Estimated by a model fitted to DFT

According to ML-r2SCAN+rVV10, an AlB2-type ThNi<sub>2</sub>(10-10)/orthorhombic K<sub>2</sub>S<sub>3</sub>(110) stack (remark: this method failed a lab check: work of separation) has a work of separation of 1.7 J/m².
At the ML-r2SCAN+rVV10 level, a pyrite-type PdSb<sub>2</sub>(110)/α-MoB(001) stack shows a work of separation of 2.4 J/m².